Task: estimate the ML-HSE06 with spin–orbit coupling result for AlAs$_{0.5625}$Sb$_{0.4375}$/Hg$_{0.25}$Zn$_{0.75}$S (substrate: InP(001)) (remark: this method failed a lab check).
Answer: electron barrier from the first layer into the second -0.8 eV

Q: What does ML-r²SCAN give for K$_4$La$_3$BiO$_8$ (R-3m)?
A: The electronic permittivity is 3.9.